compound & symmetry & method & remark & result \\
\hline
a-Zn0.75Si0.25O1.25 & - & ML-DFT-HSE06 & a learned potential made the glass & estimated gap with tail states 4.04 eV \\
TiRb2As2 & P42/mcm & ML-r2SCAN+rVV10 & without LO-TO splitting & top optical phonon 351 cm⁻¹ \\